Compound & Symmetry & Case & Functional & Remark & Result \\
\hline
hexagonal MoTe2(0001) on monoclinic Nb2O5(100) & - & - & ML-r2SCAN+rVV10 with HSE06 band edges & - & valence offset (film less substrate) 3.3 eV \\
InSbO4 & P2_1/c & Fe_In defect, in the growth regime where the defect forms most readily & ML-r2SCAN with HSE06 band edges & further charges may be stable & formation energy with Fermi level in mid gap 0.4 eV \\
wurtzite-derived Mg2PN3 & - & Li_Mg defect & ML-DD-RSH-CAM & further charges may be stable & transition level above valence band (0/-1) 1.1 eV \\
Mn8CoGe7N16 & I-4 & - & ML-r2SCAN & - & estimated band gap 0.0 eV \\
Ge0.28125Si0.71875–Sn heterointerface on a (110) Ge substrate & - & - & ML-HSE06+SOC & this method failed a lab check & electron barrier from the first layer into the second 0.1 eV \\
BaCa(O2)(OH)2 & C2/m & - & ML-r2SCAN & - & formation energy -2.0 eV per atom \\
MgB2O4 & Pbcn & (100) slab & ML-r2SCAN & - & ionization potential 6.6 eV \\
CaLa8Ir4 & P6_3/mmc & - & ML-r2SCAN & - & plasma frequency 2.0 eV \\
Im-3m Na(100) on P42/nmc ZrO2(101) & - & - & ML-r2SCAN+rVV10 & this method failed a lab check & work of separation 0.5 J/m² \\
crystalline YZrN2 deposited on ZrO2 & - & - & ML-r2SCAN & a learned potential made the glass & unrelaxed work of separation 2.6 J/m² \\
CaZrN2 & P3m1 & (10-11) slab & ML-r2SCAN+rVV10 & - & surface energy 1.6 J/m² \\
orthorhombic MgGeN2(010) on top of rhombohedral Al6Ge5(10-11) & - & - & ML-r2SCAN+rVV10 & this method failed a lab check & work of separation 2.1 J/m² \\
CuGaSi2AsP3 & P1 & - & ML-r2SCANh & - & static dielectric constant 12 \\
In2Zn2Sn & I4/mmm & - & ML-r2SCAN & - & bulk modulus 54 GPa \\
Y2ZnGa8 & P4/mmm & - & ML-r2SCAN & - & bulk modulus 71 GPa \\
P-4m2 AlGaAs2(100) [zincblende (110)] on F-43m NbRuSb(110) & - & - & ML-r2SCAN+rVV10 with HSE06 band edges & - & valence offset (film less substrate) -0.4 eV \\
NiBi2/ZnO(000-1) interface & - & - & ML-r2SCAN with HSE06 band edges & this method failed a lab check & electron barrier 0.5 eV \\
Pb3Sb2SrO9 & R-3m & - & ML-r2SCAN+U & - & hole mass 2.2 m_e \\
orthorhombic Si2N2O(100) on top of orthorhombic SiS2(100) & - & - & ML-r2SCAN+rVV10 & this method failed a lab check & work of separation 1.1 J/m² \\
a-Si33C32O6H29 (ρ = 2.360 g/cm³) & - & - & ML-r2SCAN+rVV10 & a learned potential made the glass & Young's modulus 163 GPa \\
IrPt2Al3 & P4/mmm & (100) slab & ML-r2SCAN & - & work function 4.5 eV \\
V2N & P-31m & (10-10) slab & ML-PBEsol & - & work function 3.4 eV \\
Si(SO3)2 & P2_1/c & N_O defect, in the growth regime where the defect forms most readily & ML-r2SCAN with HSE06 band edges & further charges may be stable & formation energy with Fermi level in mid gap 3.0 eV \\
Al2GeO5 & Pnma & - & ML-r2SCAN & - & electronic permittivity by r2SCAN 3.1 \\